Estimates, from a fitted model

# ML-estimated heat of formation [eV/atom]
neodymium pyrogermanate is -2.9
HoNiN3 is -0.58
YbCo is -0.17
B2 YPd is -0.9
Li4BiTe2Cl15 is -1.2
Cu3In (space group Pm-3m) is -0.05
In8Ag5 is -0.06
Be6Ag3MoN7 is -0.59
Nd3Sn4O5F7 is -3.0
Ag3As is 0.03
Ag3CeF7 is -2.4
CaMg(GeO3)2 is -2.6
Gd3Ni4 is -0.38
AgIn2I7 (space group Fd-3m) is -0.52
Ca3Te2O14 is -1.5
Er0.5Ho1.5O3 (space group Ia-3) is -3.9